Estimates, from a fitted model

For each compound: ML-estimated C11 [GPa]; ML-estimated bulk modulus B [gigapascals]
Mg0.982Co0.018O2H2: 160 41
Cu₁.₂Pt₀.₈: 290 190
Al₃S₄: 130 90
Pm3̄m PtMg₀.₅₇Nb₀.₄₃O₃: 280 180
Ni₀.₂₉Au₀.₇₁: 210 170
Gd₃Mn₅Si₃B₃: 220 110
AsRu5: 390 270
Nb1.75Al2.25: 270 150
Sr₃SbPbF₁₃: 80 57
K2AgBiCl6: 40 25
nickel mononitride: 320 200
Al₀.₅₇Sc₀.₄₃N: 310 170
SBi: 78 40
Zn₀.₇₄Fe₀.₁₈Mg₀.₀₈Al₁.₇₉Cr₀.₂O₄: 290 210
I4/mmm ErCr10Ta2: 310 200
CrPd₃: 220 170
CsCr3Ga7Sb7: 80 42
Hg₂Ir: 170 100
Lu₂MoW₃: 260 180
RbCdF₂.₈₅H₀.₁₅: 100 53
Se₃Pt₁.₂Ni₀.₈: 130 71
In₂Co₃Si: 250 150
Cl4HoTl: 40 23
Ni₂RuGe: 230 210